Machine-learning estimates, not calculations

crystal	symmetry	case	method	remark	result
diamond	-	Be atom at an interstitial site next to an extra, interstitial H atom	ML-predicted HSE06	-	fixed-charge binding energy for Be_i(0) + H_i(0) → Be_i–H_i(0) 2.39 eV
HfO2	-	Co(i) carrying total charge +3, monoclinic	surrogate r2SCAN	-	energy barrier for diffusion (excluding formation) 3.46 eV
4H-SiC	-	single Si atom replacing C and a single Fe interstitial on neighbouring sites	ML-HSE06	-	pair binding energy at total charge +3 0.96 eV
rock-salt MgO	-	substitutional phosphorus on the magnesium sublattice beside manganese replacing a magnesium atom	ML-HSE06	-	binding energy of the pair in charge state +3 0.56 eV
cubic Sc2O3	-	Lu at a Sc site beside an Ag_Sc substitution	estimated HSE06	-	binding energy for Ag_Sc(0) + Lu_Sc(0) → Ag_Sc–Lu_Sc(0) 0.15 eV
silicon	-	complex of interstitial Cu and an extra, interstitial H atom	surrogate HSE06	shallow levels aren't counted	position of the +2/0 level above the VBM 0.04 eV
zinc-blende InP	-	complex of one Mn atom in an interstitial position and Mo at a site normally held by In at nearest-neighbour separation	ML-predicted HSE06	-	binding energy (positive if they attract) (Mo_In(0) + Mn_i(0) → Mo_In–Mn_i(0)) 0.95 eV
AlAs	F-43m	vanadium migration by the interstitial mechanism, zinc-blende, charge +2	surrogate HSE	-	migration barrier 1.65 eV
wurtzite GaN	-	substitutional Cu on the Ga sublattice next to Mg substituting for Ga	ML-predicted HSE06	shallow levels aren't counted	energy of the -1/-2 transition above the valence band top 1.12 eV
Ge	Fd-3m	+1 state of Ge-site K with an adjacent Ge vacancy, diamond-cubic	surrogate HSE06	-	diffusion barrier 2.04 eV
Al2O3	-	Sb in interstitial configuration with charge +1, corundum	surrogate r2SCAN	-	rate-limiting migration barrier 2.19 eV
monoclinic ZrO2	-	complex of one O atom in an interstitial position and C substituting for O at nearest-neighbour separation	ML-predicted HSE06	-	energy released by the reaction C_O(+2) + O_i(-2) → C_O–O_i(0) 2.96 eV
Y3Al5O12	Ia-3d	Pd in interstitial configuration [0], garnet	ML-r2SCAN	-	migration barrier 0.49 eV
h-BN	P63/mmc	Hf on B's site next to Mg on B's site	ML-HSE06	shallow levels aren't counted	transition level for -1/-2 relative to the VBM 5.12 eV
fluorite-type NiSi2	-	vacancy-assisted Ge on Si sites (with V_Si)	ML-r2SCAN	-	rate-limiting migration barrier 1.78 eV
fluorite CaF2	-	complex of Na in place of one Ca atom and a Cu_i interstitial	ML-predicted HSE06	-	binding energy (positive if they attract) (Na_Ca(0) + Cu_i(+2) → Na_Ca–Cu_i(+2)) 1.47 eV
zinc-blende GaAs	-	substitutional Be on the Ga sublattice next to a Cr interstitial	surrogate HSE06	shallow levels aren't counted	+1/0 level, VBM-referenced 0.47 eV
SiGe	F-43m	Pd migration by the interstitial mechanism, ordered zinc-blende, charge +2	surrogate HSE06	-	long-range migration barrier 0.71 eV
Si3N4	P63/m	migration of interstitial lutetium, β-phase, charge +3	ML-predicted r2SCAN	-	long-range migration barrier 0.39 eV
Pt	-	vacancy-assisted Nb on Pt sites (with V_Pt), fcc	estimated r2SCAN	-	rate-limiting migration barrier 1.47 eV
α-quartz SiO2	P3221	complex of one Li atom in an interstitial position and the Se_O substitutional defect at nearest-neighbour separation	ML-HSE06	-	binding energy (positive if they attract) (Se_O(0) + Li_i(-1) → Se_O–Li_i(-1)) 1.12 eV
crystalline InGaZnO4, with Ga and Zn ordered in rows	-	nearest-neighbour pair of Mg at a site normally held by Ga and a single Na atom replacing Ga	ML-HSE06	-	complex binding energy, Mg_Ga(0) + Na_Ga(+1) → Mg_Ga–Na_Ga(+1) 0.7 eV
Au	Fm-3m	substitutional Nb on the Au sublattice diffusing with a Au vacancy, fcc	estimated r2SCAN	-	migration barrier 0.92 eV
beta-Ga2O3	C2/m	nearest-neighbor pair of a Cu interstitial and P at an O site	estimated HSE06	shallow levels aren't counted	+2/+1 level, VBM-referenced 2.06 eV